Properties predicted by machine learning for materials that may not exist:

- Ga4Al6O13 in I-43m, cubic, temp. 300 K: ML-r²SCAN frequency below which heat is carried (50%) 55 cm-1
- Ir2GeP3 in Pm: ML-r²SCAN elastic constant (C11) 335 GPa
- La2ScAl30Cr6 in Cmcm, orthorhombic: ML-r²SCAN elastic constant (C66) 70 GPa
- Na2YInBr6 in R3, rhombohedral: ML-r²SCAN+rVV10 shifted to the HSE06 gap onset of direct absorption at 10 per μm 4.2 eV